Sr₂AsN₃ [Cmce, No. 64], 300 K; ML-r2SCAN; frequency below which heat is carried (50%) 55.1 cm-1
BiTe2O6 [P1], at 300 K; ML-r2SCAN+U; frequency below which heat is carried (50%) 37.3 cm-1
Mg₃O₂F₂ [P2₁/c, No. 14], 300 K; ML-r2SCAN; frequency below which heat is carried (50%) 117 cm-1
Li2HoYTe4 [P-3m1], at 300 K; ML-r2SCAN; frequency below which heat is carried (50%) 41.3 cm-1
Mg₃(CoO₃)F₃ [P6₃/m, No. 176], 300 K; ML-r2SCAN; frequency below which heat is carried (50%) 100 cm-1
Y₂Co(SO₄)₂(TeO₃)₂ [P1̄, No. 2], 300 K; ML-r2SCAN+U; frequency below which heat is carried (50%) 45.0 cm-1
SrScRhS₄ [P2₁/c, No. 14], 300 K; ML-r2SCAN; frequency below which heat is carried (50%) 56.6 cm-1
BaSr₂Bi₆Se₁₂ [F4̄3m, No. 216], 300 K; ML-r2SCAN+rVV10; frequency below which heat is carried (50%) 23.6 cm-1
Y3MnBS7 [P63], at 300 K; ML-r2SCAN; frequency below which heat is carried (50%) 44.1 cm-1
As₂MgSnTeSe₃ [Cm, No. 8], 300 K; ML-r2SCAN+rVV10; frequency below which heat is carried (50%) 32.7 cm-1
Lu₂Ni₂O₇ [C2/m, No. 12], 300 K; ML-r2SCAN+U; frequency below which heat is carried (50%) 51.1 cm-1
Sr8Fe2Rh2O13 [C2/m], at 300 K; ML-r2SCAN+U; frequency below which heat is carried (50%) 58.2 cm-1
neighborite (sodium magnesium fluoride), 300 K; ML-r2SCAN; frequency below which heat is carried (50%) 85.4 cm-1
SrB₂Se₄ [Cccm, No. 66], 300 K; ML-r2SCAN; frequency below which heat is carried (50%) 59.0 cm-1
Li₂MgBeV₂O₈ [P312, No. 149], 300 K; ML-r2SCAN; frequency below which heat is carried (50%) 78.2 cm-1
Zn₂Te₂As₃P [C2, No. 5], 300 K; ML-r2SCAN; frequency below which heat is carried (50%) 36.9 cm-1